Machine-learning estimates, not calculations

Crystal & Method & Work of separation [J/m²] \\
\hline
AlSb(110) (F4̄3m) on BaMg₂Bi₂(0001) (P3̄m1) & ML-r2SCAN+rVV10 & 0.65 \\
Pt₂Si₃(0001) (P6₃/mmc) on ZrN(100) (Fm3̄m) & ML-r2SCAN+rVV10 & 2.37 \\